# A fitted model's guesses (not calculations)

Hf3 N1 Ti5 [P6_3/mcm, #193] / ML-r2SCAN / elastic constant (C12) 84 GPa
Sr2InMoO6 [C2/m] / ML-r2SCAN+U / elastic constant (C12) 97 GPa
TiMnPd2Ga2 [P-3m1] / ML-r2SCAN / elastic constant (C12) 120 GPa
Ag4 Mg3 [I4/mmm, #139] / ML-r2SCAN / elastic constant (C12) 66 GPa
Au3 Mg8 [C2/m, #12] / ML-r2SCAN / elastic constant (C12) 50 GPa
Ba6 Cu1 Ru1 [P-31c, #163] / ML-r2SCAN / elastic constant (C12) 7 GPa
titanium oxybromide [Pmmn, #59] / ML-r2SCAN+U+rVV10 / elastic constant (C12) 39 GPa
Ca1 F6 Zn2 [P-31m, #162] / ML-r2SCAN+U / elastic constant (C12) 78 GPa
Co2 Cu1 Sc5 [I4/mcm, #140] / ML-r2SCAN / elastic constant (C12) 69 GPa
KGa7 [R-3m] / ML-r2SCAN / elastic constant (C12) 33 GPa
Ca12 Hf1 O23 Pd3 Te2 [P-31c, #163] / ML-r2SCAN+rVV10 / elastic constant (C12) 77 GPa
Ga1 Ni9 Ti2 [P4/mmm, #123] / ML-r2SCAN / elastic constant (C12) 167 GPa